| Compound | Space group | Case | Theory | Remark | Result |
|---|---|---|---|---|---|
| BaSnSbTe₉As₇ | P1̄, #2 | point defect C_{As}, growth conditions most conducive to defect formation | ML-r²SCAN+rVV10 with HSE06 band edges | further charges may be stable | formation energy ΔE_f with the Fermi level at the center of the bandgap 2.6 eV |
| MgZn₂O₃ (magnesium zinc oxide) | Imm2, #44 | point defect N_{O}, growth conditions most conducive to defect formation | ML-r²SCAN with HSE06 band edges | further charges may be stable | formation energy ΔE_f with the Fermi level at the center of the bandgap 2.6 eV |
| ordered Ga₀.₈₇₅Al₀.₁₂₅Sb | F4̄3m, #216 | point defect W_{Sb}, growth conditions most conducive to defect formation | ML-r²SCAN+rVV10 with HSE06 band edges | further charges may be stable | formation energy ΔE_f with the Fermi level at the center of the bandgap 3.1 eV |
| MgBeAl2Si2N6 | Cm | interstitial Sr | an ML model of the study of a defect (r²SCAN, against HSE06's band edges) | further charges may be stable | formation energy of the defect with the Fermi level at mid-gap, under growth conditions that favour it 7.2 eV |